Within ML-r2SCAN, AgCa$_{5}$ (Pnma) is found to have an energy of formation of -0.09 eV/atom.
Au$_{8}$Cu$_{4}$Sr (I4/mmm) was studied in ML-r2SCAN, where its bulk modulus equals 124 GPa.
Within ML-HSE06, BeK$_{2}$SnTe$_{4}$ (I-42m) is found to have a predicted band gap of 1.25 eV.
Cu2MgMn3O8 (R-3m) was studied in ML-r²SCAN+rVV10, where its shear modulus equals 65 GPa.